compound; method; remark; result
Ti17.2La11.7Y7.7O63.4 glass; ML-r2SCAN+rVV10; a learned potential made the glass; formation energy -3.63 eV/atom
CaTi2O4(001) (Cmcm) contact on Sb2Se3(100) (Pnma); ML-r2SCAN+rVV10 with HSE06 band edges; this method failed a lab check; electron barrier 0.13 eV